Within ML-r2SCAN with HSE06 band edges, AlN(000-1) with a LaGe overlayer (remark: this method failed a lab check) is found to have a Schottky barrier height for electrons of 2.83 eV.
Within ML-r2SCAN with HSE06 band edges, SiGe(100) with a Pt overlayer (remark: this method failed a lab check) is found to have a Schottky barrier height for electrons of 0.82 eV.
Within ML-r2SCAN with HSE06 band edges, β-Ga2O3(010) with a Li overlayer (remark: this method failed a lab check) is found to have a Schottky barrier height for electrons of -0.07 eV.
Ge(100) with a RhBi2 overlayer was studied in ML-r2SCAN with HSE06 band edges (remark: this method failed a lab check), where its Schottky barrier height for electrons equals 0.64 eV.
Si(111) with a Sc5Si3 overlayer, with interfacial Te was studied in ML-r2SCAN with HSE06 band edges (remark: this method failed a lab check), where its Schottky barrier height for electrons equals 0.20 eV.
InAlP2(001) with a Lu3Si5 overlayer was studied in ML-r2SCAN with HSE06 band edges (remark: this method failed a lab check), where its Schottky barrier height for electrons equals 0.89 eV.
Within ML-r2SCAN with HSE06 band edges, 6H-SiC(0001) with a HfAl3 overlayer (remark: this method failed a lab check) is found to have a Schottky barrier height for electrons of 0.91 eV.
β-Ga2O3(100) with a Mg2Cu overlayer was studied in ML-r2SCAN with HSE06 band edges (remark: this method failed a lab check), where its Schottky barrier height for electrons equals 0.06 eV.
Within ML-r2SCAN with HSE06 band edges, In2AsP(110) with a ZrW2 overlayer (remark: this method failed a lab check) is found to have a Schottky barrier height for electrons of -0.10 eV.
CdS(10-10) with a PtSn2 overlayer was studied in ML-r2SCAN with HSE06 band edges (remark: this method failed a lab check), where its Schottky barrier height for electrons equals 0.33 eV.
NiSb on F-terminated diamond(110) was studied in ML-r2SCAN with HSE06 band edges (remark: this method failed a lab check), where its Schottky barrier height for electrons equals 1.01 eV.
Within ML-r2SCAN with HSE06 band edges, InAlAs2(001) with a Ni2In overlayer (remark: this method failed a lab check) is found to have a Schottky barrier height for electrons of 0.58 eV.
H-terminated diamond(111) with a ScIn3 overlayer was studied in ML-r2SCAN with HSE06 band edges (remark: this method failed a lab check), where its Schottky barrier height for electrons equals 4.72 eV.
Within ML-r2SCAN with HSE06 band edges, Ge(100) with a Zr2Rh overlayer (remark: this method failed a lab check) is found to have a Schottky barrier height for electrons of 0.42 eV.
InAlAs2(110) with a PdSn overlayer was studied in ML-r2SCAN with HSE06 band edges (remark: this method failed a lab check), where its Schottky barrier height for electrons equals 0.63 eV.
GaN(10-10) with a ScIr2 overlayer was studied in ML-r2SCAN with HSE06 band edges (remark: this method failed a lab check), where its Schottky barrier height for electrons equals 1.29 eV.
Within ML-r2SCAN with HSE06 band edges, AlAs(001) with a NbZn3 overlayer (remark: this method failed a lab check) is found to have a Schottky barrier height for electrons of 0.90 eV.
InGaAs2(001) with a Ti3Au overlayer was studied in ML-r2SCAN with HSE06 band edges (remark: this method failed a lab check), where its Schottky barrier height for electrons equals -0.11 eV.
Within ML-r2SCAN with HSE06 band edges, AlN(000-1) with a La2Ni3 overlayer (remark: this method failed a lab check) is found to have a Schottky barrier height for electrons of 2.67 eV.
Within ML-r2SCAN with HSE06 band edges, Si(111) with an AuSb2 overlayer, with interfacial Be (remark: this method failed a lab check) is found to have a Schottky barrier height for electrons of 0.65 eV.
Within ML-r2SCAN with HSE06 band edges, 3C-SiC(110) with a VN overlayer (remark: this method failed a lab check) is found to have a Schottky barrier height for electrons of 0.67 eV.
Within ML-r2SCAN with HSE06 band edges, ZnO(0001) with a Ti3Au overlayer (remark: this method failed a lab check) is found to have a Schottky barrier height for electrons of -0.67 eV.
Within ML-r2SCAN with HSE06 band edges, O-terminated diamond(100) with an AuIn2 overlayer (remark: this method failed a lab check) is found to have a Schottky barrier height for electrons of 3.19 eV.
InGaAs2(110) with a TaIr3 overlayer was studied in ML-r2SCAN with HSE06 band edges (remark: this method failed a lab check), where its Schottky barrier height for electrons equals -0.12 eV.